Cr2SnN    ML-estimated mean atomic volume    13.2 Å³

Cu₂BO₃Cl    ML-estimated mean atomic volume    13.6 Å³

Hf₃GeC₂    ML-estimated characteristic Debye temperature    440 kelvin

Ga₀.₃₅Pt₀.₆₅Te₂    ML-estimated characteristic Debye temperature    210 kelvin

K₄Br₃    ML-estimated melting point    854 kelvin

SrSn₂Os₂    ML-estimated mean atomic volume    22 Å³

Rb₂Eu₃Cd₃Cu₆Se₁₃    ML-estimated total thermal conductivity    0.94 W/(m K)

PrSbIr    ML-estimated characteristic Debye temperature    232 kelvin